Calculated results with some random noise added

approximate HSE06 hybrid DFT gives Ga_Zr-Mg_Zr in monoclinic ZrO2 (remark: the host may rearrange around Ga_Zr–Mg_Zr(-1)) a transition level above valence band (-1/-3) of 1.97 eV.
approximate HSE06 hybrid DFT gives C on O's site next to S on O's site in beta-Ga2O3 (C2/m) (remark: C_O–S_O(+4) may not be converged; the host may rearrange around C_O–S_O(+4)) a transition level above valence band (+4/+2) of 2.17 eV.
approximate HSE06 hybrid DFT predicts that Y on Al's site in α-Al2O3 (R-3c) has a transition level above valence band (+1/0) of 0.4 eV.
approximate HSE06 hybrid DFT predicts that S_O-Ti_Hf in monoclinic HfO2 (P21/c) has a transition level above valence band (0/-1) of 3.51 eV.
approximate HSE06 hybrid DFT gives F on O's site next to Hf on Y's site in cubic Y2O3 (Ia-3) a transition level above valence band (+2/0) of 3.88 eV.
approximate HSE06 hybrid DFT gives In on Si's site next to interstitial Si in diamond cubic Si (Fd-3m) (remark: at or just beyond a band edge in HSE06) a transition level above valence band (0/-1) of 1 eV.
approximate HSE06 hybrid DFT predicts that Li_Al-Mg_Al in AlN has a transition level above valence band (-2/-3) of 2.36 eV.
approximate HSE06 hybrid DFT gives Mg_B-V_B in c-BN (remark: Mg_B–v_B(0) can rearrange into a lower defect; Mg_B–v_B can rearrange into a lower defect) a transition level above valence band (0/-1) of 2.38 eV.